- orthorhombic CH6IN2AgO2 [Pmn21]: ML-r²SCAN+rVV10 shifted to the HSE06 gap real part of the refractive index for E ∥ c at 589 nm 1.86
- orthorhombic Ac2Fe3SiGe3 [Cmcm]: ML-r2SCAN imaginary part of the dielectric constant due to interband transitions at 0.5 eV 42.9
- hexagonal CdThMo3O12 [P63/m], at 300 kelvin: ML-r2SCAN lattice thermal conductivity 1.13 W m⁻¹ K⁻¹
- tetragonal CaLa2AgPt [P4/mmm]: ML-r2SCAN unscreened Drude plasma frequency ħω_p 3.42 eV
- La4AsCV2 [P1]: ML-r2SCAN elastic constant C44 23.5 GPa
- tetragonal CaLaCrO4 [I4mm]: ML-r²SCAN+U B 160 GPa
- monoclinic YSi3Ir2W3 [P2/m]: ML-r2SCAN Poisson's ratio ν 0.289
- monoclinic Na2SiS3 [P21/c]: ML-r2SCAN phonon free energy at 298 K -4 meV atom⁻¹
- cubic SrCa3Ni [Pm-3m]: ML-r2SCAN transport spin polarisation -4 %
- tetragonal CrMn2Pd [I-4m2]: ML-r2SCAN slope of ln(magnetic moment) vs. ln(volume) 0.59
- orthorhombic La2Pt3Ge [Pmm2]: ML-r2SCAN imaginary part of the dielectric constant due to interband transitions at 1.5 eV 20.0
- monoclinic Nd5Dy2O10Cl [C2/m]: ML-r2SCAN mean energy of the longitudinal polar phonons 53.8 meV
- orthorhombic Ca7Cu8ZnO16 [Amm2]: ML-r²SCAN+U energy of the lowest non-ferromagnetic order relative to the ferromagnetic state -102 meV per magnetic atom
- tetragonal UWBr [P4/nmm], neutral vacant uranium site, U-rich: ML-r²SCAN+rVV10 unrelaxed defect formation energy 2.63 eV
- triclinic Y2Ga2Sn2Pd [P-1]: ML-r2SCAN unscreened Drude plasma frequency ħω_p 3.39 eV
- BiTe [R-3m], (10-14) surface: ML-r²SCAN+rVV10 mean in-plane tensile surface stress 0.31 N/m
- monoclinic La4Ni2In3 [P2/m]: ML-r2SCAN E 61 GPa
- hexagonal NdPdSb [P63/mmc]: ML-r2SCAN reflectance (λ = 633 nm) 52.6 %
- AgSSiN [Pnnm]: ML-r2SCAN highest polar longitudinal optical phonon frequency 987 1/cm
- Fr5SrLaBr4Cl6 [C2/c]: ML-r²SCAN+rVV10 shifted to the HSE06 gap reciprocal dispersive power 41.2
- tetragonal La15Bi2SbTe12 [I4mm]: ML-r²SCAN+rVV10 dielectric loss factor ε″ at 633 nm wavelength 4.0
- hexagonal Mg2PdCu3 [P63/mmc]: ML-r2SCAN Debye temperature θD 354 K
- monoclinic RbAg(NO3)2 [P21/c]: ML-r2SCAN estimated direct band gap deformation potential ∂Eg,dir/∂ln V 1.11 eV
- P63/mmc Ti2AlC(0001) on Pmn21 Cu2CdGeS4(010): ML-r²SCAN+rVV10 minimum distance across the interface d_min 2.38 angstrom